# Machine-learning estimates for possibly hypothetical materials (not first-principles results)

Compound	Symmetry	Case	Functional	Remark	Result
a-HfO2 with a Mg3Zr overlayer	-	-	ML-DFT (r2SCAN)	a learned potential made the glass	W_sep (unrelaxed) 1.94 J/m²
triclinic UNi2Sn	No. 2	-	ML-DFT (r2SCAN)	-	predicted band gap 0.00 eV
triclinic CaTi10O20	No. 2	-	ML-r2SCAN+U	-	electron band mass 8.4 m0
amorphous germanium-silicon-arsenic (41 at.% Ge, 41 at.% Si and 18 at.% As)	-	-	ML-r2SCAN+D3	a learned potential made the glass	ΔEf -0.26 eV/atom
GaN/Mg0.0625Cd0.0625Zn0.875O heterojunction on GaN(0001)	-	-	ML-HSE06 + SOC	this method failed a lab check	band offset CBM(second layer) − CBM(first layer) -0.46 eV
monoclinic Li3Nb4NiPt3In3Sn	No. 8	-	ML-HSE06, on the structure from r2SCAN+rVV10	-	HSE06 electronic dielectric constant 21.2
Ag2Th2Ir5Si5	P4/nmm	-	ML-DFT (r2SCAN)	-	incompressibility 177 GPa
ML MoTe2 contacted by Bi(0001)	-	-	ML-r2SCAN+rVV10	-	Wad (unrelaxed) 0.30 J/m²
antiperovskite Mg3BiN	-	Bi vacancy, growth conditions most conducive to defect formation	ML-r2SCAN with HSE06 band edges	further charges may be stable	formation energy with the Fermi level at midgap 1.34 eV
amorphous Ta18.4Nb6.1Zr4.7O70.8	-	-	ML-r2SCAN+rVV10	a learned potential made the glass	volumetric mass density 6.55 g/cm3
CaY2Sc6Cd3F32	C2/m	-	ML-DFT (r2SCAN)	-	formation energy per atom -3.85 eV/atom
MgGeN2	P21/c	-	ML-DFT (r2SCAN)	-	optical permittivity ε_opt 4.51